{"formula": "I41/amd CaCrO4(101) on F-43m GaAs(110)", "xc": "ML-r2SCAN+rVV10 with HSE06 band edges", "valence-band offset (CaCrO4 minus GaAs) [eV]": -3.22}
{"formula": "R-3m RbTmS2(0001) on P3121 Se(10-10)", "xc": "ML-r2SCAN+rVV10 with HSE06 band edges", "remark": "4f levels left out", "valence-band offset (RbTmS2 minus Se) [eV]": 0.70}
{"formula": "Imma Ca3GeO(110) on P-3m1 CaZn2P2(0001)", "xc": "ML-r2SCAN+rVV10 with HSE06 band edges", "valence-band offset (Ca3GeO minus CaZn2P2) [eV]": 1.01}
{"formula": "orthorhombic InOF(011) grown on orthorhombic KAuO2(010)", "xc": "ML-r2SCAN+rVV10 with HSE06 band edges", "valence-band offset (InOF minus KAuO2) [eV]": -2.55}
{"formula": "P-3m1 Mg3Sb2(0001) on Cmcm SnSe(111)", "xc": "ML-r2SCAN+rVV10 with HSE06 band edges", "valence-band offset (Mg3Sb2 minus SnSe) [eV]": 0.33}
{"formula": "tetragonal La2O2Te(102) grown on hexagonal MoSe2(0001)", "xc": "ML-r2SCAN+rVV10 with HSE06 band edges", "valence-band offset (La2O2Te minus MoSe2) [eV]": 0.93}
{"formula": "hexagonal LaSeF(0001) grown on cubic YPtSb(110)", "xc": "ML-r2SCAN+rVV10 with HSE06 band edges", "valence-band offset (LaSeF minus YPtSb) [eV]": -2.28}
{"formula": "cubic RuSi(100) grown on cubic BeS(100), coincidence cell 2", "xc": "ML-r2SCAN+rVV10 with HSE06 band edges", "valence-band offset (RuSi minus BeS) [eV]": 1.61}
{"formula": "hexagonal AgAlO2(11-20) grown on tetragonal Ca4Bi2O(001)", "xc": "ML-r2SCAN+rVV10 with HSE06 band edges", "valence-band offset (AgAlO2 minus Ca4Bi2O) [eV]": -2.92}
{"formula": "orthorhombic SiSe2(010) grown on monoclinic AlGa3N4(010) [wurtzite (11-20)]", "xc": "ML-r2SCAN+rVV10 with HSE06 band edges", "valence-band offset (SiSe2 minus AlGa3N4) [eV]": -0.36}
{"formula": "orthorhombic Zn2PN3(100) grown on trigonal MgH2(0001)", "xc": "ML-r2SCAN+rVV10 with HSE06 band edges", "valence-band offset (Zn2PN3 minus MgH2) [eV]": 1.73}
{"formula": "cubic ZnS(110) grown on tetragonal CuGaSe2(110), coincidence cell 2", "xc": "ML-r2SCAN+rVV10 with HSE06 band edges", "valence-band offset (ZnS minus CuGaSe2) [eV]": -1.26}
{"formula": "Fm-3m Ba2MgWO6(110) on Pcca BiGaO3(001), fit 2", "xc": "ML-r2SCAN+rVV10 with HSE06 band edges", "valence-band offset (Ba2MgWO6 minus BiGaO3) [eV]": -0.87}
{"formula": "orthorhombic GeF2(011) grown on orthorhombic PbBr2(100), coincidence cell 2", "xc": "ML-r2SCAN+rVV10 with HSE06 band edges", "valence-band offset (GeF2 minus PbBr2) [eV]": -0.05}
{"formula": "I41/amd NbBO4(110) on P21 Te2O5(001)", "xc": "ML-r2SCAN+rVV10 with HSE06 band edges", "valence-band offset (NbBO4 minus Te2O5) [eV]": -0.16}
{"formula": "tetragonal Cu2CdSnS4(001) grown on cubic ScNiBi(110)", "xc": "ML-r2SCAN+rVV10 with HSE06 band edges", "valence-band offset (Cu2CdSnS4 minus ScNiBi) [eV]": -0.94}
{"formula": "cubic YNiBi(110) grown on cubic InP(110)", "xc": "ML-r2SCAN+rVV10 with HSE06 band edges", "valence-band offset (YNiBi minus InP) [eV]": 1.24}
{"formula": "tetragonal LaOF(001) grown on monoclinic TaON(100)", "xc": "ML-r2SCAN+rVV10 with HSE06 band edges", "valence-band offset (LaOF minus TaON) [eV]": -0.75}
{"formula": "tetragonal ZnGa2Te4(100) grown on orthorhombic Cs2S(001)", "xc": "ML-r2SCAN+rVV10 with HSE06 band edges", "valence-band offset (ZnGa2Te4 minus Cs2S) [eV]": -0.47}
{"formula": "tetragonal ZnGeAs2(101) grown on rhombohedral CrCl3(0001)", "xc": "ML-r2SCAN+rVV10 with HSE06 band edges", "valence-band offset (ZnGeAs2 minus CrCl3) [eV]": 3.03}
{"formula": "Fm-3m Ar(111) on P42/mnm SnO2(101)", "xc": "ML-r2SCAN+rVV10 with HSE06 band edges", "valence-band offset (Ar minus SnO2) [eV]": -2.80}
{"formula": "trigonal CaMg2Sb2(10-11) grown on rhombohedral Ba3V2O8(0001)", "xc": "ML-r2SCAN+rVV10 with HSE06 band edges", "valence-band offset (CaMg2Sb2 minus Ba3V2O8) [eV]": 4.44}
{"formula": "I4/mmm Nd2O2Te(101) on P42/mmc PtS(101), fit 2", "xc": "ML-r2SCAN+rVV10 with HSE06 band edges", "remark": "4f levels left out", "valence-band offset (Nd2O2Te minus PtS) [eV]": 0.54}
{"formula": "P63/mmc AgCoO2(10-10) on F-43m SiC(100), fit 2", "xc": "ML-r2SCAN+rVV10 with HSE06 band edges", "valence-band offset (AgCoO2 minus SiC) [eV]": -0.25}
{"formula": "rhombohedral ZnCO3(10-14) grown on hexagonal WS2(0001)", "xc": "ML-r2SCAN+rVV10 with HSE06 band edges", "valence-band offset (ZnCO3 minus WS2) [eV]": -2.91}
{"formula": "tetragonal CdAs2(110) grown on orthorhombic SiSe2(010)", "xc": "ML-r2SCAN+rVV10 with HSE06 band edges", "valence-band offset (CdAs2 minus SiSe2) [eV]": 2.09}
{"formula": "orthorhombic Ca2SnO4(010) grown on cubic BN(110)", "xc": "ML-r2SCAN+rVV10 with HSE06 band edges", "valence-band offset (Ca2SnO4 minus BN) [eV]": -1.32}
{"formula": "orthorhombic SrH2(011) grown on tetragonal TeO2(101)", "xc": "ML-r2SCAN+rVV10 with HSE06 band edges", "valence-band offset (SrH2 minus TeO2) [eV]": 0.85}
{"formula": "tetragonal ZnSiAs2(110) grown on tetragonal Si3Ge(110) [diamond structure (100)]", "xc": "ML-r2SCAN+rVV10 with HSE06 band edges", "valence-band offset (ZnSiAs2 minus Si3Ge) [eV]": -0.21}
{"formula": "cubic BaF2(110) grown on trigonal CaMg2N2(10-11)", "xc": "ML-r2SCAN+rVV10 with HSE06 band edges", "valence-band offset (BaF2 minus CaMg2N2) [eV]": -5.79}
{"formula": "Pbam PbZrO3(001) on Pnma GeSe(100)", "xc": "ML-r2SCAN+rVV10 with HSE06 band edges", "valence-band offset (PbZrO3 minus GeSe) [eV]": -1.98}
{"formula": "orthorhombic Sr2PdO3(101) grown on orthorhombic RuAs2(010)", "xc": "ML-r2SCAN+rVV10 with HSE06 band edges", "valence-band offset (Sr2PdO3 minus RuAs2) [eV]": 0.00}